V3Al4MnNa4F24 (P321, no. 150) / ML-r2SCAN+U / bulk modulus B0: 61 GPa
bilayer As2TeO6 / ML-r2SCAN+rVV10 (remark: this method failed a lab check) / work of separation W_sep: 0.422 J/m^2
Al13Te2NO16 (I4/mmm, no. 139) / ML-r2SCAN+rVV10 / bulk modulus B0: 150 GPa
Sn4SiTe6 (Cc, no. 9), neutral missing Te atom (VTe), under tellurium-rich conditions / ML-r2SCAN+rVV10 / energy of formation: 1.37 eV